Crystal; Space group; Case; Theory; Remark; Result
film of tetragonal AgAlS2(101) on cubic C(111), coincidence cell 2; -; -; ML-r²SCAN+rVV10; this method failed a lab check; work of separation (WoS) 2.37 J m-2
bilayer SiH; -; -; ML-r²SCAN+rVV10; this method failed a lab check; reversible work of separation per unit interface area 0.155 J m-2
a-LaO1.09Sc0.27–GaN interface; -; -; ML-r²SCAN with hybrid band edges; "a learned potential made the glass; this method failed a lab check"; ΔE_c (La1O1.09Sc0.27 relative to GaN) 1.09 eV
COs2Tc2; P6_3/mmc; -; ML-r2SCAN meta-GGA; -; estimated energy gap 0.00 eV
SiTeZr; P4/nmm; tellurium vacancy hopping, path: the easiest; ML-r²SCAN+rVV10 on a learned potential's paths; -; activation barrier for hopping 1.73 eV
FeGa4MgO8; Cm; Fe–Mg antisite pair, charge: 0; ML-r²SCAN+U; -; energy cost of swapping two nearby atoms -0.22 eV
film of monoclinic Nb2O5(100) on trigonal Er2O2Se(01-11); -; -; ML-r²SCAN+rVV10; this method failed a lab check; work of separation (WoS) 1.20 J m-2
ML MoSSe (Se side down) on a WSi2(110) electrode; -; -; ML-r²SCAN+rVV10; -; unrelaxed interfacial cleavage energy 0.83 J m-2
Cu2La3Lu3O10; P-3m1; oxygen vacancy hopping, ion charge: -2, path: the easiest; ML-r²SCAN on a learned potential's paths; -; activation barrier for hopping 0.84 eV
a-Si0.35Y0.34Ta0.31O1.985; -; -; an ML model of a learned potential; -; density ρ 5.09 g/cm3
SrGa2AlGe; Imm2; -; ML-r2SCAN meta-GGA; -; ΔE_f -0.38 eV atom⁻¹
HfO2; P2_1/c; O_{i} center, growth conditions giving the lowest defect formation energy; ML-r²SCAN with HSE06 band edges; further charges may be stable; formation energy with the Fermi level at midgap 1.89 eV
a-Si0.72Te0.2Nb0.08O2.04; -; -; ML-r²SCAN+rVV10; a learned potential made the glass; density ρ 3.12 g/cm3
AgO8Se2Y; R-3; -; ML-r2SCAN meta-GGA; -; static ε_r 12.4
N2Si2Th; P-3m1; -; ML-r²SCAN+D4; -; G-modulus 70 GPa
BeMg4Te5; I-4; Be_{i} center; ML-HSE06 hybrid DFT; further charges may be stable; (+1/0) donor level above the valence band 2.29 eV